Surrogate-model predictions (not first-principles results).

- tetragonal Sc4NbGa3 in I4/mcm, tetragonal: ML-r2SCAN (remark: without LO-TO splitting) ω_max(Γ) 280 cm⁻¹
- W(100) (Im-3m) on ZrO2(001) (P42/nmc): ML-r2SCAN+rVV10 with HSE06 band edges (remark: this method failed a lab check) Schottky barrier height for electrons 1.29 eV
- orthorhombic Zr3Pt4Al5 in Pmmm, orthorhombic: ML-r2SCAN incompressibility 167 GPa
- amorphous Ge80Si6As14: ML-r2SCAN+D3 (remark: a learned potential made the glass) energy of formation per atom -0.12 eV/atom
- monoclinic Pb2H3(OH) in P21/m, monoclinic, (100) surface plane: ML-r2SCAN+rVV10 ionisation energy 4.97 eV
- PbTiO3/Ba0.5Pb0.5Zr0.5Ge0.5O3 on NaTa0.75Sb0.25O3(001): an ML model of a dielectric-dependent hybrid + SOC (remark: this method failed a lab check) valence band step from Ba0.5Pb0.5Zr0.5Ge0.5O3 to PbTiO3 0.60 eV
- rhombohedral LiScO2 in R-3m, rhombohedral: ML-r2SCAN r2SCAN-BTE orientationally averaged lattice thermal conductivity at 300 K in the isotopically pure limit 6.1 W/(m K)
- fergusonite YbTaO4 in C2/c, monoclinic, Ta interstitial: ML-DD-RSH-CAM (remark: further charges may be stable) (1+/0) charge transition level above the VBM 4.73 eV
- KNbO3/SrHfO3 heterojunction, pseudomorphic on SrSnO3(001): an ML model of a dielectric-dependent hybrid + SOC (remark: this method failed a lab check) conduction band step from KNbO3 to SrHfO3 3.03 eV
- Cs2PuCl4Br2 in C2/m: ML-HSE06 predicted band gap Eg 2.59 eV
- amorphous Si0.72Al0.28O0.674N0.791: ML-r2SCAN with HSE06's shift (remark: a learned potential made the glass; this method failed a lab check) predicted optical gap E_opt from Tauc extrapolation 5.11 eV
- SiO2(101) (P41212) on top of Li2O(111) (Fm-3m): ML-r2SCAN+rVV10 with HSE06 band edges valence band step from Li2O to SiO2 -2.38 eV
- tetragonal MgAl2SnP4 in I-4, tetragonal: ML-r2SCAN shear modulus G 39.7 GPa
- trigonal Cr2AgBe7Al2 in P-3m1, trigonal: ML-r2SCAN formation energy per atom -0.08 eV/atom
- cubic Au3VSi4 in Im-3, cubic: ML-r2SCAN shear modulus G 40.1 GPa
- tetragonal Li8LaMg48Sc7O64 in I4/mmm, tetragonal: ML-r2SCAN+U shear modulus G 116 GPa
- NaVCl2 in C2/m, at 300 K: ML-r2SCAN+U lattice thermal conductivity κl in the absence of isotopic disorder 3.04 W/(m K)
- Pd(110) (Fm-3m) on GeTe(100) (Fm-3m): ML-r2SCAN+rVV10 with HSE06 band edges (remark: this method failed a lab check) Schottky barrier height for electrons 0.43 eV
- tetragonal Ba2ZrO4 in I4/mmm, tetragonal, Al-for-Zr substitution: ML-r2SCAN with HSE06 band edges (remark: further charges may be stable) (0/1-) charge transition level above the VBM 1.08 eV
- cubic O32C31 (100) in Pm-3m, cubic: ML-RPBE RPBE adsorption energy of N 1.74 eV
- tetragonal TiMo in P4/nmm, tetragonal: ML-r2SCAN incompressibility 168 GPa
- CoIn2 on Si(111), with segregated Ti: ML-r2SCAN with HSE06 band edges (remark: this method failed a lab check) Schottky barrier height for electrons 0.43 eV
- interface between CoAl(110) and BaO(001) (rock salt structure): ML-r2SCAN+rVV10 with HSE06 band edges Schottky barrier height for electrons 1.83 eV
- amorphous Si0.71Bi0.17B0.12O1.349N0.337: ML-r2SCAN (remark: a learned potential made the glass) static dielectric constant ε0 6.76